Rough figures, taken from calculations and perturbed at random.

Approximate DFT (r2SCAN) lowest obtained energy ΔE_min at 3.64 Å defect spacing and charge 0, measured from the closest-pair configuration for the Al_Mg–N_O center in MgO (No. 225): about 0.25 eV.
The lowest obtained energy ΔE_min at 3.56 Å defect spacing and charge +1, measured from the closest-pair configuration for the P_C–Si_C center in diamond (C), according to approximate DFT (r2SCAN), is about -1.79 eV.
The approximate DFT (r2SCAN) number for the lowest obtained energy ΔE_min at 4.57 Å defect spacing and charge +1, measured from the closest-pair configuration of the Li_Zn–v_O center in wurtzite ZnO (No. 186) is 0.6 eV.
For the lowest obtained energy ΔE_min at 4.22 Å defect spacing and charge +3, measured from the closest-pair configuration for the Ge_Y–v_O center in bixbyite Y2O3, the approximate DFT (r2SCAN) value is about 1.32 eV.
For reference, the approximate DFT (r2SCAN) lowest obtained energy ΔE_min at 4.37 Å defect spacing and charge 0, measured from the closest-pair configuration for the Ca_Al–O_N center in 2H-AlN is about 0.86 eV.
If approximate DFT (r2SCAN) is used for the C_N–Li_Al center in wurtzite AlN (remark: C_N–Li_Al can rearrange into a lower defect), the resulting lowest obtained energy ΔE_min at 4.37 Å defect spacing and charge -3, measured from the closest-pair configuration is -0.82 eV.
The approximate DFT (r2SCAN) value of the lowest obtained energy ΔE_min at 4.57 Å defect spacing and charge -1, measured from the closest-pair configuration for the Na_Zn–S_O center in wurtzite ZnO (No. 186) is -0.1 eV.
The short answer is that the approximate DFT (r2SCAN) lowest obtained energy ΔE_min at 3.79 Å defect spacing and charge -2, measured from the closest-pair configuration for the S_O–v_Zn center in wurtzite ZnO (No. 186) (remark: S_O–v_Zn can rearrange into a lower defect) is 0.6 eV.
The value we adopt for the approximate DFT (r2SCAN) lowest obtained energy ΔE_min at 4.5 Å defect spacing and charge -1, measured from the closest-pair configuration of the Ca_Ga–In_Ga center in hexagonal GaN is about -0.26 eV.
The approximate DFT (r2SCAN) result for the lowest obtained energy ΔE_min at 3.74 Å defect spacing and charge 0, measured from the closest-pair configuration of As on N's site next to In on Ga's site in wurtzite GaN (P63mc) is about -0.42 eV.
Method: approximate DFT (r2SCAN); property: lowest obtained energy ΔE_min at 3.64 Å defect spacing and charge +3, measured from the closest-pair configuration; structure: the Sc_Mg–v_O center in rock salt MgO; value: -0.4 eV.
For the Ga_Al–N_O center in α-Al2O3 (No. 167), we find the approximate DFT (r2SCAN) lowest obtained energy ΔE_min at 4.16 Å defect spacing and charge -1, measured from the closest-pair configuration to be about 0.2 eV.
Approximate DFT (r2SCAN) lowest obtained energy ΔE_min at 3.64 Å defect spacing and charge -1, measured from the closest-pair configuration for the B_Al–C_N center in wurtzite AlN (No. 186): about 0.39 eV.
The short answer is that the approximate DFT (r2SCAN) lowest obtained energy ΔE_min at 5.67 Å defect spacing and charge +1, measured from the closest-pair configuration for the Ga_As–v_As center in zinc blende GaAs (No. 216) (remark: Ga_As–v_As can rearrange into a lower defect) is 0.57 eV.
